Approximate values from a learned model for materials that may not exist.

| crystal | symmetry | functional | distance to the next conduction band [eV] |
|---|---|---|---|
| Si₂₁H₁₇NO | C2/m | ML-r2SCAN+rVV10 | 0.07 |
| H₂C₃NClO | C2/c | ML-r2SCAN+rVV10 | 0.02 |
| Sc₂Sr₃TeO₉ | P6₃mc | ML-r²SCAN | 0.15 |
| Ru₃SnRb₆O₇F₁₄ | P2₁/c | ML-r²SCAN | 0.00 |
| Ag₁₆Rb₃K₂H₂₄N₁₅ | P-1 | ML-r2SCAN+rVV10 | 0.40 |
| AgAlKGeF₉ | P-1 | ML-r2SCAN+rVV10 | 2.82 |
| C12H12BIN2O3 | P-1 | ML-r2SCAN+rVV10 | 0.10 |
| Sc₂NdLa₂KS₂O₁₄ | P-1 | ML-r²SCAN | 0.03 |
| RaSrCdSe3 | Pnma | ML-r2SCAN+rVV10 | 0.28 |
| ScHf₄Sr₃C₂N₁₁ | Cc | ML-r2SCAN+rVV10 | 0.25 |
| MgHgTe2 | Pna21 | ML-r2SCAN+rVV10 | 0.45 |
| S₅HF₄N | Pnma | ML-r2SCAN+rVV10 | 0.00 |